ordered AlAs0.875P0.125 in F-43m, point defect V_{As}; ML-DD-RSH-CAM (remark: further charges may be stable); E(+1/0) - E_VBM: 1.59 eV
YCuOSe in P4/nmm, interstitial Li; ML-r2SCAN with HSE06 band edges (remark: further charges may be stable); E(+1/0) - E_VBM: 2.36 eV
bismuth(III) telluride in C2/m, point defect N_{Te}; ML-r2SCAN+rVV10 with HSE06 band edges (remark: further charges may be stable); E(+1/0) - E_VBM: 0.02 eV
ordered Cs0.75K0.25Na2BO3 in Pmm2, point defect H_{i}; ML-r2SCAN with HSE06 band edges (remark: further charges may be stable); E(+1/0) - E_VBM: 3.00 eV